# Neural-network predictions (not simulated directly)

Calculations on amorphous Hf65Nb28Ta7 oxide with ML-r2SCAN+rVV10 (remark: a learned potential made the glass) yield a formation energy per atom of -3.42 eV/atom.
Calculations on amorphous HfO2–WO3–SnO2–In2O3 (34.6 mol% HfO2, 34.6 mol% WO3, 22.7 mol% SnO2, 8.1 mol% In2O3) with ML-r2SCAN+rVV10 (remark: a learned potential made the glass) yield a formation energy per atom of -2.53 eV/atom.
With ML-r2SCAN+rVV10, we obtain for amorphous Te46S24As20Si10 (remark: a learned potential made the glass) a formation energy per atom of -0.07 eV/atom.
Calculations on amorphous W85Al15 oxynitride with 56% N with ML-r2SCAN+rVV10 (remark: a learned potential made the glass) yield a formation energy per atom of -1.40 eV/atom.